Surrogate-model predictions

Formula; Functional; Remark; Result
film of In(110) [I4/mmm] on Nb4N5(100) [I4/m]; ML-estimated r2SCAN+rVV10; -; interface separation energy 1.3 J/m^2
P63/mmc Ti2AlN(10-10) on Pbcn W2C(101); ML-estimated r2SCAN+rVV10; -; interface separation energy 3.4 J/m^2
film of NbRu(101) [P4/mmm] on CaBr2(110) [Pnnm]; ML-estimated r2SCAN+rVV10; this method failed a lab check: work of separation; interface separation energy 0.7 J/m^2
film of Pt(111) [Fm-3m] on CuInS2(103) [I-42d]; ML-estimated r2SCAN+rVV10; this method failed a lab check: work of separation; interface separation energy 2.4 J/m^2
Pm-3n Cr3Si(110) on F-43m InAs(110); ML-estimated r2SCAN+rVV10; this method failed a lab check: work of separation; interface separation energy 3.5 J/m^2
film of AlAs(100) [F-43m] on MgBe2N2(10-11) [P-3m1]; ML-estimated r2SCAN+rVV10; -; interface separation energy 0.9 J/m^2
La(001)/B-terminated MgB2(0001) (aluminium diboride structure) interface; ML-estimated r2SCAN+rVV10; this method has passed no lab check, and failed one on pairs that react; work of interfacial separation per unit area 4.2 J/m^2
film of BiAlO3(11-20) [R3c] on CaTiO3(001) [Pnma]; ML-estimated r2SCAN+rVV10; -; interface separation energy 2.8 J/m^2
film of CuSe2(101) [Pnnm] on ZrAl3(001) [I4/mmm]; ML-estimated r2SCAN+rVV10; -; interface separation energy 2.4 J/m^2
Ca(001)/C(111) (diamond structure) interface; ML-estimated r2SCAN+rVV10; this method failed its lab check; work of interfacial separation per unit area 1.5 J/m^2
C2/c LaNbO4(110) on P43212 ZnP2(001); ML-estimated r2SCAN+rVV10; -; interface separation energy 0.7 J/m^2
film of Ti5Te4(100) [I4/m] on ZrO2(100) [P42/nmc]; ML-estimated r2SCAN+rVV10; this method failed a lab check: work of separation; interface separation energy 0.8 J/m^2
film of Nb4N5(001) [I4/m] on B(01-12) [R-3m]; ML-estimated r2SCAN+rVV10; this method failed a lab check: work of separation; interface separation energy 2.6 J/m^2
Fm-3m Fe3Al(100) on I41/amd LuPO4(110); ML-estimated r2SCAN+rVV10; this method failed a lab check: work of separation; interface separation energy 1.1 J/m^2
film of ThNi2(10-11) [P6/mmm] on MgTiO3(01-12) [R-3]; ML-estimated r2SCAN+rVV10; this method failed a lab check: work of separation; interface separation energy 1.9 J/m^2
film of ZrB12(110) [Fm-3m] on V8N(100) [P42/mnm]; ML-estimated r2SCAN+rVV10; -; interface separation energy 6.1 J/m^2
film of BaZrO3(100) [Pm-3m] on Cu2CdSiTe4(001) [I-42m]; ML-estimated r2SCAN+rVV10; -; interface separation energy 0.8 J/m^2
film of ZrRu(100) [Pm-3m] on NbPd3(001) [I4/mmm]; ML-estimated r2SCAN+rVV10; -; interface separation energy 4.9 J/m^2
film of NbSb2(001) [C2/m] on Nb3B4(001) [Immm]; ML-estimated r2SCAN+rVV10; -; interface separation energy 4 J/m^2
film of LaRh2(111) [Fd-3m] on K2Se(111) [Fm-3m]; ML-estimated r2SCAN+rVV10; this method failed a lab check: work of separation; interface separation energy 1 J/m^2
film of HoTl(110) [Pm-3m] on PrPt2(110) [Fd-3m]; ML-estimated r2SCAN+rVV10; -; interface separation energy 2.9 J/m^2
film of PbS(110) [Fm-3m] on BAsO4(100) [I-4]; ML-estimated r2SCAN+rVV10; -; interface separation energy 0.3 J/m^2
film of YPt3(100) [Pm-3m] on Ag2SiS3(001) [P21/c]; ML-estimated r2SCAN+rVV10; this method failed a lab check: work of separation; interface separation energy 1.6 J/m^2
film of CaAg(111) [Cmcm] on V(100) [Im-3m]; ML-estimated r2SCAN+rVV10; -; interface separation energy 2.1 J/m^2
film of VH2(110) [Fm-3m] on Cu2SiS3(010) [Cc]; ML-estimated r2SCAN+rVV10; this method failed a lab check: work of separation; interface separation energy 1.6 J/m^2
film of TiB2(0001) [P6/mmm] on PtAl(100) [P213]; ML-estimated r2SCAN+rVV10; -; interface separation energy 4.3 J/m^2
film of NbRu(101) [P4/mmm] on LaPt2(111) [Fd-3m]; ML-estimated r2SCAN+rVV10; -; interface separation energy 3.2 J/m^2
film of WN(0001) [P-6m2] on Ti3O(10-10) [P-31c]; ML-estimated r2SCAN+rVV10; -; interface separation energy 5.2 J/m^2
Fm-3m Pt(100) on R-3m PtCoO2(01-12); ML-estimated r2SCAN+rVV10; -; interface separation energy 2.6 J/m^2
film of Al(111) [Fm-3m] on HfSi2(021) [Cmcm]; ML-estimated r2SCAN+rVV10; -; interface separation energy 1.9 J/m^2
Pm-3m LiTl(110) on F-43m BeS(110); ML-estimated r2SCAN+rVV10; this method failed a lab check: work of separation; interface separation energy 0.7 J/m^2
film of RbAgO(110) [I4/mmm] on GaP(110) [F-43m]; ML-estimated r2SCAN+rVV10; -; interface separation energy 0.4 J/m^2